Estimated by a model fitted to DFT

1. fluorite-type CoSi₂, Pt–vacancy pair moving on the Si sublattice: ML-estimated DFT-r2SCAN migration barrier 2.16 eV
2. fluorite-type NiSi₂, N–vacancy pair moving on the Ni sublattice: ML-estimated DFT-r2SCAN migration barrier 3.03 eV
3. HfO2 [Pca21], Fe migration by the vacancy mechanism, polar orthorhombic, on Hf's site, paired with a vacancy of Hf, charge -3: ML-DFT-HSE06 migration barrier 2.82 eV
4. rock salt TiN, H–vacancy pair moving on the Ti sublattice: estimated DFT-r2SCAN migration barrier 2.81 eV